Estimated by a model fitted to DFT

At the surrogate HSE06 level, a P–Li defect pair (P_O–Li_Zr) in m-zirconia shows a pairing energy (Fermi energy at mid-gap, > 0 is attractive) of 3.64 eV. According to ML-predicted HSE06, vanadium substituting for C complexed with Ge substituting for Si in zinc-blende silicon carbide has a pairing energy (Ge_Si× + vanadium_C•• → (Ge_Si–vanadium_C)••, > 0 is attractive) of 0.18 eV. At the ML-estimated HSE06 level, a Sn–Be defect pair (Sn_B–Be_B) in cubic boron nitride shows a pairing energy (neutral defects, > 0 is attractive) of 6.15 eV. According to ML-estimated HSE06, a W–Te defect pair (W_Hf–Te_O) in monoclinic hafnium oxide has a pairing energy (Te_O•••• + W_Hf•• → (Te_O–W_Hf)••••••, > 0 is attractive) of -1.12 eV.